# Machine-learning estimates for possibly hypothetical materials

According to ML-r2SCAN, Ti3NbAl2 [P-3m1] has a plasma frequency of 2.61 eV. At the ML-r2SCAN+rVV10 level, cubic GeTe(110) on a CoSn(10-10) substrate, fit 3 (remark: this method failed a lab check) shows a work of separation W_sep of 1.81 J m⁻². According to ML-r2SCAN+rVV10, without spin-orbit coupling, averaged at 300 K, over all directions, Sn3Ge2RuSe12 [I-4, tetragonal] has a ⟨mh*⟩ of 2.47 m₀. At the ML-r2SCAN and HSE06 level, Be5Gd8Zn4O21 [I4/m, tetragonal] shows an ε_inf of 4.00. According to ML-DD-RSH-CAM, an interstitial H atom in Sr2In2O5 [C2/m, monoclinic] (remark: further charges may be stable) has a charge-state transition level (1+/0) referenced to the VBM of 4.18 eV. According to ML-r2SCAN, CsSnNp2S4 [Cmcm, orthorhombic] has a formation enthalpy of -1.64 eV per atom. At the ML-r2SCAN level, the (013) face of C6H8CoO4 [P2/c, monoclinic] shows a surface formation energy of 0.20 J m⁻². At the ML-r2SCAN level, YPd3Al9 [R32, rhombohedral] shows an estimated band gap of 0.00 eV.